* Ca2NbN3 in C2/c, C on N's site, in the growth that favours it most: ML-r²SCAN with HSE06 band edges (remark: further charges may be stable) E_form (EF at midgap) 1.29 eV
* PbTiO3 (lead(II) titanate) in I4/m, Tl on the Pb site, under the most favorable growth conditions for the defect: ML-r²SCAN with HSE06 band edges (remark: further charges may be stable) E_form (EF at midgap) 0.27 eV
* ordered BeS0.75Se0.25 in P-4, H at an interstitial site, under the most favorable growth conditions for the defect: ML-r²SCAN+rVV10 with HSE06 band edges (remark: further charges may be stable) E_form (EF at midgap) 2.44 eV
* Bi(HSeO3)(SeO3) in Cc, F on O's site, in the growth that favours it most: ML-r²SCAN+rVV10 with HSE06 band edges (remark: further charges may be stable) E_form (EF at midgap) 0.96 eV
* Nb2SiTe4 in P21/c, N on Te's site, in the growth that favours it most: ML-r²SCAN+rVV10 with HSE06 band edges (remark: further charges may be stable) E_form (EF at midgap) 3.07 eV
* Y3AlO6 in Cmc21, Zr on the Y site, under the most favorable growth conditions for the defect: ML-r²SCAN with HSE06 band edges (remark: further charges may be stable) E_form (EF at midgap) -0.74 eV
* ordered In0.875Ga0.125P in F-43m, Al at an interstitial site: an ML model of the study of a defect (r²SCAN+rVV10, against HSE06's band edges) (remark: further charges may be stable) E_f(defect) at EF = (EV + EC)/2 for the most favorable chemical potentials 2.61 eV
* Ba3(BO3)As in P63/mmc, Mg on the As site, under the most favorable growth conditions for the defect: ML-r²SCAN with HSE06 band edges (remark: further charges may be stable) E_form (EF at midgap) 2.02 eV
* Ca2MgO3 in P-3m1, Zn at an interstitial site: an ML model of the study of a defect (r²SCAN, against HSE06's band edges) (remark: further charges may be stable) E_f(defect) at EF = (EV + EC)/2 for the most favorable chemical potentials 3.34 eV
* PbIrSe in P21, Sb on the Se site, under the most favorable growth conditions for the defect: ML-r²SCAN with HSE06 band edges (remark: further charges may be stable) E_form (EF at midgap) 0.51 eV
* Hg3As4BrClO12 in P21/m, Cl on Hg's site, in the growth that favours it most: ML-r²SCAN+rVV10 with HSE06 band edges (remark: further charges may be stable) E_form (EF at midgap) 2.28 eV
* K4(H2P2O7)2·H2O in C2/c, F on the O site, under the most favorable growth conditions for the defect: ML-r²SCAN with HSE06 band edges (remark: further charges may be stable) E_form (EF at midgap) 1.05 eV
* SnP2N4 in Pna21, C on P's site: an ML model of the study of a defect (r²SCAN+rVV10, against HSE06's band edges, with one trapped carrier's self-interaction removed) (remark: further charges may be stable) E_f(defect) at EF = (EV + EC)/2 for the most favorable chemical potentials 2.41 eV
* WBS3 in R3m, interstitial H: an ML model of the study of a defect (r²SCAN+rVV10, against HSE06's band edges) (remark: further charges may be stable) E_f(defect) at EF = (EV + EC)/2 for the most favorable chemical potentials 2.30 eV
* cubic double perovskite Sr2GaSbO6, missing O atom: an ML model of the study of a defect (r²SCAN, against HSE06's band edges) (remark: further charges may be stable) E_f(defect) at EF = (EV + EC)/2 for the most favorable chemical potentials -0.23 eV
* SrWO4 (strontium tungsten oxide) in P4/nbm, Al on the O site, under the most favorable growth conditions for the defect: ML-r²SCAN with HSE06 band edges (remark: further charges may be stable) E_form (EF at midgap) 2.90 eV
* SiAs2Se5 in C2/m, Se vacancy, in the growth that favours it most: ML-r²SCAN+rVV10 with HSE06 band edges (remark: further charges may be stable) E_form (EF at midgap) 1.01 eV
* ordered CdTe0.75Se0.25 in R3m, La on the Cd site, under the most favorable growth conditions for the defect: ML-r²SCAN+rVV10 with HSE06 band edges (remark: further charges may be stable) E_form (EF at midgap) 1.11 eV
* ScAl7P8 in P-4m2, Cr on the P site: an ML model of the study of a defect (r²SCAN, against HSE06's band edges) (remark: further charges may be stable) E_f(defect) at EF = (EV + EC)/2 for the most favorable chemical potentials 2.31 eV
* ordered In0.5Al0.5P in P-4m2, Si on the Al site: an ML model of the study of a defect (r²SCAN, against HSE06's band edges) (remark: further charges may be stable) E_f(defect) at EF = (EV + EC)/2 for the most favorable chemical potentials 0.19 eV
* AgCuCdSiSe4 in I-4, H at an interstitial site, under the most favorable growth conditions for the defect: ML-r²SCAN with HSE06 band edges (remark: further charges may be stable) E_form (EF at midgap) 1.58 eV
* InS (indium(II) sulfide) in Pnnm, F at an interstitial site, under the most favorable growth conditions for the defect: ML-r²SCAN with HSE06 band edges (remark: further charges may be stable) E_form (EF at midgap) 0.97 eV
* ordered Hg0.5Cd0.5S in Pmn21, La on the Hg site, under the most favorable growth conditions for the defect: ML-r²SCAN+rVV10 with HSE06 band edges (remark: further charges may be stable) E_form (EF at midgap) 0.72 eV